Predictions of a model fitted to DFT (not first-principles results):

| compound | space group | theory | ε′(633 nm) |
|---|---|---|---|
| monoclinic Pd2Au2Sn3 | C2/m, #12 | ML-r²SCAN | -13.5 |